Estimated by a model fitted to DFT

ML-r2SCAN+rVV10 run on TiS₃(10-1) [P2₁/m]/LaYO₃(100) [Pnma] finished: work per unit area to separate the interface into two free surfaces = 0.79 J/m²
ML-r2SCAN+rVV10 run on Na(110) coating on Al-terminated Ta₂AlC(0001) (remark: this method has passed no lab check, and failed one on pairs that react) finished: reversible work per unit area to separate the interface into two free surfaces = 1.16 J/m²
ML-r2SCAN+rVV10 run on Ta₂Ni(101) [I4/mcm]/CaO(100) [Fm-3m] (remark: this method failed a lab check: work of separation) finished: work per unit area to separate the interface into two free surfaces = 1.51 J/m²
ML-r2SCAN+rVV10 run on ScS(100) [Fm-3m]/Cu₂ZnGeTe₄(001) [I-4] (remark: this method failed a lab check: work of separation) finished: work per unit area to separate the interface into two free surfaces = 1.12 J/m²
ML-r2SCAN+rVV10 run on ZnAl₂O₄(110) [Fd-3m]/Ga₂AsP(100) [P-4m2] [zincblende (110)] finished: work per unit area to separate the interface into two free surfaces = 1.23 J/m²
ML-r2SCAN+rVV10 run on Pm-3m NbIr3(100) on P63/mmc Ta2AlC(0001) finished: work per unit area to separate the interface into two free surfaces = 6.95 J/m²
ML-r2SCAN+rVV10 run on ZrW₂(111) [Fd-3m]/CdTe(110) [F-43m] (remark: this method failed a lab check: work of separation) finished: work per unit area to separate the interface into two free surfaces = 2.06 J/m²
ML-r2SCAN+rVV10 run on Pb(110) [Fm-3m]/NbGa₃(001) [I4/mmm] finished: work per unit area to separate the interface into two free surfaces = 1.6 J/m²
ML-r2SCAN+rVV10 run on Pb(100) [Fm-3m]/Ta₂Te₃(20-1) [C2/m] finished: work per unit area to separate the interface into two free surfaces = 0.5 J/m²
ML-r2SCAN+rVV10 run on Hf₃Si₂(100) [P4/mbm]/ZnAs(001) [Pbca] (remark: this method failed a lab check: work of separation) finished: work per unit area to separate the interface into two free surfaces = 2.5 J/m²
ML-r2SCAN+rVV10 run on Ag(001) coating on AlF₃(10−10) (remark: this method failed a lab check: a work of adhesion's change between two substrates) finished: reversible work per unit area to separate the interface into two free surfaces = 0.25 J/m²
ML-r2SCAN+rVV10 run on MgSiAs₂(001) [I-42d]/GaSb(100) [F-43m] finished: work per unit area to separate the interface into two free surfaces = 2.36 J/m²
ML-r2SCAN+rVV10 run on BiSe₂(100) [C2/m]/LaYO₃(001) [Pnma] finished: work per unit area to separate the interface into two free surfaces = 1.22 J/m²
ML-r2SCAN+rVV10 run on I4/mmm ZrAl3(001) on P63mc MoN(10-10) finished: work per unit area to separate the interface into two free surfaces = 3.7 J/m²
ML-r2SCAN+rVV10 run on CaZn₂As₂(0001) [P-3m1]/LaSeF(10-12) [P6₃/mmc] finished: work per unit area to separate the interface into two free surfaces = 0.88 J/m²
ML-r2SCAN+rVV10 run on I41/amd TiO2(112) on Pnnm InS(100) finished: work per unit area to separate the interface into two free surfaces = 0.3 J/m²
ML-r2SCAN+rVV10 run on ZrPtGe(001) [Pnma]/TlI(111) [Cmcm] (remark: this method failed a lab check: work of separation) finished: work per unit area to separate the interface into two free surfaces = 1 J/m²
ML-r2SCAN+rVV10 run on I-42d AgInSe2(101) on Pnma YF3(010) finished: work per unit area to separate the interface into two free surfaces = 0.41 J/m²
ML-r2SCAN+rVV10 run on KrF₂(112) [I4/mmm]/As₂S₃(010) [P2₁/c] finished: work per unit area to separate the interface into two free surfaces = 0.25 J/m²
ML-r2SCAN+rVV10 run on Ta₅B₆(010) [Cmmm]/ZrPtGe(001) [Pnma] finished: work per unit area to separate the interface into two free surfaces = 3.86 J/m²
ML-r2SCAN+rVV10 run on TmOI(001) [P4/nmm]/AlNbO₄(20-1) [C2/m] finished: work per unit area to separate the interface into two free surfaces = 0.23 J/m²
ML-r2SCAN+rVV10 run on Pm-3m NbIr3(111) on Pm-3m TaIr3(110) finished: work per unit area to separate the interface into two free surfaces = 5.08 J/m²
ML-r2SCAN+rVV10 run on GaN(111)B [F-43m]/HfS₂(0001) [P-3m1] finished: work per unit area to separate the interface into two free surfaces = 0.58 J/m²
ML-r2SCAN+rVV10 run on Gd₂BiO₂(001) [I4/mmm]/Mo₃Ga(110) [Pm-3n] finished: work per unit area to separate the interface into two free surfaces = 3.4 J/m²
ML-r2SCAN+rVV10 run on PtCoO₂(0001) [R-3m]/Co(0001) [P6₃/mmc] finished: work per unit area to separate the interface into two free surfaces = 5.58 J/m²
ML-r2SCAN+rVV10 run on Ta₂N(0001) [P-31m]/Mo(100) [Im-3m] finished: work per unit area to separate the interface into two free surfaces = 5.56 J/m²
ML-r2SCAN+rVV10 run on ScAl₃(110) [Pm-3m]/MgGeP₂(101) [I-42d] (remark: this method failed a lab check: work of separation) finished: work per unit area to separate the interface into two free surfaces = 1.63 J/m²
ML-r2SCAN+rVV10 run on NdHg(110) [Pm-3m]/FePt(001) [P4/mmm] finished: work per unit area to separate the interface into two free surfaces = 3.32 J/m²
ML-r2SCAN+rVV10 run on Tc(0001) [P6₃/mmc]/Li₂PdO₂(001) [Immm] (remark: this method failed a lab check: work of separation) finished: work per unit area to separate the interface into two free surfaces = 1.23 J/m²
ML-r2SCAN+rVV10 run on P6/mmm YSi2(10-10) on Fd-3m LaPt2(111) finished: work per unit area to separate the interface into two free surfaces = 2.95 J/m²
ML-r2SCAN+rVV10 run on Ir(100) [Fm-3m]/VRh₃(111) [Pm-3m] finished: work per unit area to separate the interface into two free surfaces = 5.61 J/m²
ML-r2SCAN+rVV10 run on ZrSi₂(001) [Cmcm]/Y₂C(0001) [R-3m] finished: work per unit area to separate the interface into two free surfaces = 2.41 J/m²